| Crystal | Space group | Case | Theory | Result |
|---|---|---|---|---|
| TmVN2 | Pnma | (1 0 1) face | ML-RPBE | RPBE adsorption energy of N -0.40 eV |
| Co3Ni2 | Fdd2 | (100) surface | an ML model of the study of adsorption in HSE06+D4 (starting from r2SCAN's structures) | ΔE_ads of Cl (HSE06-D4) -1.60 eV |
| NbRhPd2 | I4/mmm | (1 0 3) face | ML-RPBE | RPBE adsorption energy of O -0.94 eV |
| Ca2Zr2Ga | C2/c | (1 1 -1) face | ML-r2SCAN meta-GGA | E_ads(H) from r2SCAN -1.06 eV |
| Ni2GaBi | Fm-3m | (331) surface | an ML model of the study of adsorption in HSE06+D4 (starting from r2SCAN's structures) | adsorption energy E_ads of HCOO calculated using HSE06 with the D4 dispersion correction -1.44 eV |
| Li2AgNb | F-43m | (111) surface | an ML model of the study of adsorption in HSE06 (starting from r2SCAN+rVV10's structures) | E_ads(O) from HSE06 -2.20 eV |
| LaTi8Bi2 | P4/nmm | (110) surface | ML-RPBE | RPBE adsorption energy of Cl -2.70 eV |
| Ti7Co7AgPd7Au3 | C2/m | (001) surface | an ML model of the study of adsorption in HSE06 (starting from r2SCAN's structures) | E_ads(H) from HSE06 -0.12 eV |